Estimates from a network trained on simulations for real and hypothetical materials (not simulated directly)

trigonal Cu₄Zn₂Ti₈Hf₃O₂₆ in P321, No. 150 by ML-HSE06 -> predicted band-gap energy 2.8 eV
Ba(110)/KBr(001) (rock salt structure) by ML-r²SCAN+rVV10 with HSE06 band edges -> n-SBH 0.5 eV